Machine-learning estimates for materials that may not exist (not first-principles results).

[ML-r²SCAN+rVV10] Pb2ZrTiO6(100) [perovskite (110)]/rhombohedral GeTe(11-20) stack (remark: this method failed a lab check): separation work = 0.84 J/m^2
[an ML model of a dielectric-dependent hybrid with spin–orbit coupling] KxNa1−xNbO3 (x = 0.5)/BiAlxSc1−xO3 (x = 0.25) heterojunction, pseudomorphic on Sr0.5Pb0.5TiO3(001) (remark: this method failed a lab check): VBM of the first layer relative to the second layer = -0.92 eV
[ML-r2SCAN] interface between Pb3Mo and amorphous SiO2 (remark: a learned potential made the glass; this method failed a lab check): effective work function (EWF) = 3.93 eV
[ML-HSE06 with spin–orbit coupling] MgSe1−xTex (x = 0.9375)/CdTe heterojunction, pseudomorphic on MgTe(001) (remark: this method failed a lab check): CBM of the second layer relative to the first layer = -0.95 eV
[ML-r²SCAN+rVV10] GeS(100)/Cu2SnTe3(101) stack, coincidence cell 2 (remark: this method failed a lab check): separation work = 0.33 J/m^2
[an ML model of a dielectric-dependent hybrid with spin–orbit coupling] SrZrxTi1−xO3 (x = 0.25)/KTaxNb1−xO3 (x = 0.75) heterojunction, pseudomorphic on SrTiO3(001) (remark: this method failed a lab check): VBM of the first layer relative to the second layer = 0.18 eV
[ML-HSE06 with spin–orbit coupling] AlSb/Al0.75Ga0.25P on AlAs(001) (remark: this method failed a lab check): CBM of the second layer relative to the first layer = -0.11 eV
[ML-r2SCAN] Rh8AuPt15 (I-4m2, #119): incompressibility = 265 GPa
[ML-r²SCAN, from the Fermi surface] Sr4PdAg (C2/c): mean intraband plasma frequency = 2.51 eV
[ML-r2SCAN] a-SiO2/a-HfO2 heterostructure with a ternary oxide interlayer of 75 cation% Li and 25 cation% Sc (remark: a learned potential made the glass; this method failed a lab check; the HfO2 is largely crystalline): shift in threshold voltage = -0.715 V
[ML-r²SCAN+rVV10] Pd5As3 (Pm, #6): plasma frequency ωp = 3.19 eV
[ML-r²SCAN+rVV10] glassy Ga2O3-GeO2 (molar ratio 35.1:64.9) (remark: a learned potential made the glass): energy of formation from the elements = -1.84 eV/atom
[ML-r²SCAN+rVV10] Sr2V2CuTe4Pd3 (C2/m, #12): formation energy = -0.79 eV/atom
[ML-r²SCAN+U] aluminum orthotantalate (Pnc2, #30): mh* = 2.88 m_0
[ML-r2SCAN] SrCaTl6Zn6S17 (P21), (010) surface: γ_surf = 0.36 J/m^2
[ML-r2SCAN] amorphous Fe68Zn28P4 (remark: a learned potential made the glass): dens. = 7.55 g/cm³
[ML-r²SCAN+rVV10] amorphous Y48Hf31Zr21 oxynitride with 51% N (remark: a learned potential made the glass): tensile modulus = 126 GPa
[ML-r2SCAN] K2NaF4 (P21/c): predicted band-gap energy = 2.21 eV
[ML-r2SCAN] a-SiO2/a-HfO2 heterostructure with a ternary oxide interlayer of 75 cation% Ga and 25 cation% Mo (remark: a learned potential made the glass; this method failed a lab check; the HfO2 is largely crystalline): shift in threshold voltage = 0.092 V
[ML-r2SCAN] SnPd3 (Fm-3m, #225), (210) facet: γ_surf = 1.41 J/m^2
[ML-r2SCAN] RhSn in contact with ZnTe(001): interfacial energy γ = 0.95 J/m^2
[an ML model of a learned potential] amorphous Si87Mg13 oxynitride with 16% N: dens. = 2.45 g/cm³
[ML-r2SCAN] Cd2Zr3Si3 (Cmcm, #63): plasma frequency ωp = 2.57 eV
[ML-r²SCAN+rVV10] glassy Ge52Se37In11 (remark: a learned potential made the glass): tensile modulus = 46.4 GPa
[ML-PBEsol] Ti4C4Bi (P4/nbm, #125): incompressibility = 155 GPa
[ML-r²SCAN+rVV10] B7S2N7O12F44 (C2), (210) surface: γ_surf = 0.16 J/m^2
[ML-r²SCAN+rVV10] C20H24N2Se6 (P-1, #2): CBM effective mass = 2.8 m_0
[ML-r2SCAN] Sn9Ag6Ga4Zn2Ba8As3 (Cm, #8): plasma frequency ωp = 2.40 eV
[ML-r2SCAN] interface between crystalline Zr3AlN4 and amorphous Al2O3 (remark: a learned potential made the glass; this method failed a lab check): effective work function (EWF) = 3.95 eV
[ML-r²SCAN+rVV10] AuCdPd2 (Fm-3m, #225), (100) facet: γ_surf = 1.72 J/m^2
[ML-r²SCAN+rVV10] La3As4 (Fdd2, #43): predicted band-gap energy = 0.00 eV
[ML-r2SCAN] glassy In2O3-Ga2O3-HfO2 (molar ratio 70.4:14.8:14.8) (remark: a learned potential made the glass): static relative permittivity = 16.0